Surrogate-model predictions

ML-estimated r2SCAN+rVV10 gives P-31m SrSb2O6(10-11) on Fm-3m SnTe(110) a separation work of 0.5 J m⁻².